ML estimates for materials that may not exist (not first-principles results)

orthorhombic SmMgSi in Pnma, #62; ML-DFT-r2SCAN; E_form -0.6 eV per atom
Li3ZrTaTe2O12 in P1; ML-r2SCANh; E_form -2.2 eV per atom
GeBe7Cd16Se16S8 in Pm; ML-HSEsol; E_form -0.8 eV per atom
Y2PtTc2 in P4/mbm; ML-DFT-r2SCAN; E_form -0.5 eV per atom